| Formula | Space group | System | Method | Remark | Result |
|---|---|---|---|---|---|
| Rb2PdMoS4 | Fddd | at 300 K | ML-r2SCAN+rVV10 | - | isotopically pure lattice thermal conductivity 0.80 W/(m K) |
| CaNiSi₄O₁₀ | P31m, trigonal | - | ML-r2SCAN+U | - | shear modulus 49 GPa |
| silver indium sulfide (AgInS₂) | Pna2₁, orthorhombic | Mg_In | an ML model of the study of a defect (r2SCAN, against HSE06's band edges) | further charges may be stable | defect's formation energy in mid-gap, under the growth that favours it 0.50 eV |
| HoTiGe(103) surface | P4/nmm, tetragonal | - | ML-DFT-r2SCAN | - | work function 3.66 eV |
| PmScSiO₅(10-1) surface | P2₁/c, monoclinic | - | ML-r2SCAN+rVV10 | 4f levels left out | ionization potential 6.70 eV |
| Zn₀.₇₅Mg₀.₂₅Se₀.₃₇₅Te₀.₆₂₅/GaAs heterojunction (substrate: In₀.₁₂₅Ga₀.₈₇₅As(001)) | - | - | ML-HSE06 with spin–orbit coupling | this method failed a lab check | hole barrier from the first layer into the second -0.21 eV |
| CoGe22PH18NO10 | C2/c | - | ML-r2SCAN+rVV10 | - | shear modulus 13.0 GPa |
| La₂V₂Cd₃MoO₁₄ | P2₁3, cubic | - | ML-DFT-r2SCAN | - | mean electron mass 10.6 electron masses |
| amorphous Al78Zn22 oxide | - | - | ML-r2SCAN with HSE06's shift | a learned potential made the glass; this method failed a lab check | estimated Tauc gap 4.44 eV |
| Tl₂BaGeF₈ | I-4m2, tetragonal | - | ML-r2SCAN+U | - | estimated band gap 4.76 eV |
| BaU₂Cr₂O₉ | P-4m2, tetragonal | neutral V_Cr, in the chromium-rich limit | ML-r2SCAN+U | - | defect formation energy 4.67 eV |
| Sr₅P₈(20-1) surface | C2/m, monoclinic | - | ML-DFT-r2SCAN | - | ionization potential 3.66 eV |
| AgNbO₃/PbSnO₃ heterojunction (substrate: SrTiO₃(001)) | - | - | an ML model of a dielectric-dependent hybrid with spin–orbit coupling | this method failed a lab check | electron barrier from the first layer into the second 0.70 eV |
| MnTc₄Mo₁₂W₁₅ | Cm, monoclinic | - | ML-r2SCAN, quasi-harmonic to first order | - | mean linear thermal expansion at 300 K by r2SCAN 5.3 10⁻⁶/K |
| amorphous Sr48Ti45Nb7 oxide | - | - | ML-r2SCAN+rVV10 | a learned potential made the glass | density 4.21 g/cm³ |
| Li2Fe2TeO6 | C2/m | (110) surface, from the bulk band edges | ML-DFT-r2SCAN | - | ionization potential 4.71 eV |